| Crystal | Symmetry | Case | Method | Remark | Result |
|---|---|---|---|---|---|
| trigonal Hg2FeS3 | No. 164 | (10-13) facet | ML-DFT (r2SCAN) | - | γ_surf 0.2 J m⁻² |
| tetragonal Cu3PSe4 | No. 121 | P–Cu antisite pair, charge: 0 | ML-DFT (r2SCAN) | - | site-exchange energy for two neighboring atoms 2.1 eV |
| Ba2Ca2LaPrNb2O12 | P-1 | - | ML-r²SCAN+rVV10 | - | bulk modulus B_0 134 GPa |
| junction between Hg0.375Cd0.1875Mg0.4375Se and AlP0.3125As0.6875 on a (001) GaAs substrate | - | - | ML-HSE06 + spin-orbit coupling | this method failed a lab check | electron barrier from Hg0.375Cd0.1875Mg0.4375Se into AlAs0.6875P0.3125 0.7 eV |
| cubic Ba2Ge | No. 225 | - | ML-DFT (r2SCAN) | - | ε(0) 27 |
| amorphous B57Ti21Ni11Ca11 oxide | - | - | ML-r²SCAN with HSE06's shift | a learned potential made the glass; this method failed a lab check | estimated Tauc band gap 4.4 eV |
| monoclinic GaRb2Ge4As7 | No. 8 | - | ML-DFT (r2SCAN) | - | clamped-ion permittivity ε_∞ computed with the r2SCAN functional 10 |
| LaPd3 on Si(110), with segregated Li | - | - | ML-DFT (r2SCAN) | - | areal energy density of the interface -0.2 J m⁻² |
| film of MgAu on InAlP2 (001) | - | - | ML-DFT (r2SCAN) | - | areal energy density of the interface 0.5 J m⁻² |
| amorphous Zr0.9Dy0.1O1.95 on 4H-SiC | - | - | ML-r²SCAN with hybrid band edges | a learned potential made the glass; this method failed a lab check; 4f levels left out | conduction band discontinuity (barrier for electrons) 0.3 eV |
| V(110) on HfSiO4(100) (zircon structure) | - | - | ML-r²SCAN+rVV10 with HSE06 band edges | - | Schottky barrier to the conduction band 2.4 eV |
| trigonal WLa2S6 | No. 150 | - | ML-DFT (r2SCAN) | - | bulk modulus B_0 63 GPa |
| NaCd13 | Fm-3c | - | ML-DFT (r2SCAN) | - | estimated band gap E_g 0.0 eV |
| a-Se-Te-Sb (20 at.% Te and 10 at.% Sb, balance Se) | - | - | ML-r²SCAN+D3 | a learned potential made the glass | estimated band gap E_g excluding band-tail states 1.1 eV |
| monoclinic Zn3Cs2F8 | No. 12 | - | ML-DFT (r2SCAN) | - | electron effective mass m* 0.5 mₑ |
| orthorhombic MoW2Ta | No. 71 | - | ML-DFT (r2SCAN) | - | bulk modulus B_0 280 GPa |
| SrNaO2 | C2/m | - | ML-G0W0 with spin-orbit coupling | - | estimated band gap E_g 5.7 eV |
| orthorhombic Nb2Te5 | No. 63 | migration of the Te vacancy, path: the easiest | ML-r²SCAN+rVV10 on a learned potential's paths | - | migration barrier 0.8 eV |
| monoclinic ZnCd2Te3 | No. 9 | Pr on the Cd site | ML-hybrid DFT (HSE06) | further charges may be stable; 4f levels left out | transition level ε(+/0) measured from the VBM 1.8 eV |
| monoclinic C10H10N6O | No. 15 | - | ML-r²SCAN+rVV10 | - | electron effective mass m* 6 mₑ |
| Y2Ni2B2CN | P4mm | - | ML-DFT (r2SCAN) | - | modulus of rigidity 99 GPa |
| TaNbO5 | Pnma | - | ML-DFT (r2SCAN) | - | clamped-ion permittivity ε_∞ computed with the r2SCAN functional 4.0 |
| a-La0.72Al0.23Zr0.05O1.53 | - | - | ML-r²SCAN+rVV10 | a learned potential made the glass | tensile modulus 86 GPa |
| tetragonal Ru2ZrHfTe2 | No. 115 | - | ML-DFT (r2SCAN) | - | E_f -0.8 eV atom⁻¹ |
| Ni (111) on top of WO3 (001) | - | - | ML-r²SCAN+rVV10 with HSE06 band edges | - | Schottky barrier to the conduction band 0.2 eV |
| triclinic Sm4La6Te5H10S5 | No. 2 | - | ML-DFT (r2SCAN) | - | effective mass of a hole (m*_h) 0.8 mₑ |
| Ba2V2O7 | P-1 | Ba migration by the vacancy mechanism, charge: 2, path: the easiest | ML-r²SCAN on a learned potential's paths | - | migration barrier 1.3 eV |
| tetragonal ThOS (001) grown on rhombohedral Ca2PI (10-11) | - | - | ML-r²SCAN+rVV10 with HSE06 band edges | - | hole barrier from ThOS into Ca2PI -1.5 eV |
| TaNiBa | P3m1 | - | ML-r²SCAN+rVV10 | - | modulus of rigidity 14 GPa |
| monoclinic ThCu2Ba2S5 | No. 12 | - | ML-DFT (r2SCAN) | without LO-TO splitting | ω_max(Γ) 326 1/cm |
| film of InP3 on Ge (111) | - | - | ML-r²SCAN with HSE06 band edges | this method failed a lab check | Schottky barrier to the conduction band 0.5 eV |
| tetragonal PtBi2S4 | No. 130 | (1 1 0) facet, from the bulk band edges | ML-hybrid DFT (HSE06) | - | IP 4.8 eV |